Neither calculated nor measured, every value below is a machine-learned model's estimate of what the named method would find. Some random noise has been added.

The binding energy of the complex (neutral pair from neutral constituents, positive means attraction) that surrogate HSE06 hybrid DFT assigns to a Ta_i-F_O pair in rutile SnO2 is -0.8 eV.
The surrogate HSE06 hybrid DFT binding energy (positive if they attract) (between neutral defects) for the Au_La–Cuᵢ pair in A-La₂O₃ is 5.1 eV.
Modelling the (Ti_Sn–Crᵢ) defect complex in rutile tin(IV) oxide (P4₂/mnm, tetragonal) with surrogate HSE06 hybrid DFT, one finds that the association energy for neutral pair from neutral constituents (energy released on pairing) is 1.2 eV.
Within the surrogate HSE06 hybrid DFT approximation, the cluster binding energy (isolated neutral vacancy and dopants minus the neutral cluster) for the vacancy-centred GaAs2V cluster in diamond-cubic germanium (Fd-3m, No. 227) takes the value 3.5 eV.
We report the surrogate r2SCAN meta-GGA bulk-to-interface segregation energy for the Cr_i defect at the boundary between Si(111) and a film of Y (remark: an idealized interface) as -1.0 eV.
